Estimates for ideal, clean interfaces

At the estimated r2SCAN+rVV10 level, antimony telluride (0001) covered by Y₃Ge₄(001) (remark: this method failed a lab check: work of separation) shows a work of separation of 0.96 J/m². According to estimated r2SCAN+rVV10, Na₄OI₂(001) covered by pentavanadium trisilicide (100) (remark: this method failed a lab check: work of separation) has a work of separation of 0.88 J/m². According to estimated r2SCAN+rVV10, scandium arsenide (100) covered by BaPd(111) has a work of separation of 1.08 J/m². According to estimated r2SCAN+rVV10, tetragonal germanium dioxide (110) covered by CuAl(001) (remark: this method failed a lab check: work of separation) has a work of separation of 1.67 J/m². At the estimated r2SCAN+rVV10 level, molybdenum monoboride (001) covered by scandium monoselenide (100) shows a work of separation of 2.1 J/m². According to estimated r2SCAN+rVV10, cobalt distannide (110) covered by zirconium dodecaboride (111) has a work of separation of 2.9 J/m². According to estimated r2SCAN+rVV10, cadmium fluoride (110) covered by LaRu₂(110) (remark: this method failed a lab check: work of separation) has a work of separation of 2.5 J/m². According to estimated r2SCAN+rVV10, tin selenide (010) [Cmcm] covered by tantalum(100) (remark: this method failed a lab check: work of separation) has a work of separation of 2.8 J/m². According to estimated r2SCAN+rVV10, an iron(110) coating on potassium bromide (110) (rock salt structure) (remark: this method failed a lab check: a work of adhesion's change between two substrates) has a work of separation of 0.5 J/m². At the estimated r2SCAN+rVV10 level, P63/mmc TiSe(10-10) on I-42d CaGeN2(001) (remark: this method failed a lab check: work of separation) shows a work of separation of 1.59 J/m². At the estimated r2SCAN+rVV10 level, potassium selenide (110) covered by Cu₃Au(100) (remark: this method failed a lab check: work of separation) shows a work of separation of 0.9 J/m². At the estimated r2SCAN+rVV10 level, indium antimonide (100) covered by Pt₅Se₄(001) (remark: this method failed a lab check: work of separation) shows a work of separation of 1 J/m².